- Li2CaTiO4 (space group I-42m), (001) surface: ML-r2SCAN ionization energy 5.3 eV
- ML ZrSe3/Ir(111) interface: ML-r²SCAN+rVV10 with HSE06 band edges (remark: this method failed a lab check) electron barrier 0.3 eV
- P63/mmc Pr(0001) on F-43m SiGe(110): ML-r²SCAN+rVV10 with HSE06 band edges (remark: this method failed a lab check; 4f levels left out) electron barrier 0.7 eV
- TaV6SbS10O10 (space group P-1, #2), (100) slab: an ML model of the study of adsorption in HSE06 (starting from r²SCAN's structures) adsorption energy of OH by HSE06 1.0 eV
- ScPO4(100) covered by Cu(001): ML-r²SCAN+rVV10 (remark: this method failed a lab check) work of separation 0.7 J/m²
- Hf5Nb4S3O17 (space group R-3m, #166): ML-r²SCAN+rVV10 formation energy -3.1 eV/atom
- CaAl2S4 (space group Fddd), at 300 K: ML-r2SCAN isotopically pure lattice thermal conductivity 2.7 W/(m K)
- amorphous ZnAsSe (atomic ratio Zn:As:Se = 2:23:75): ML-r²SCAN+rVV10 (remark: a learned potential made the glass) density 4.3 g/cm³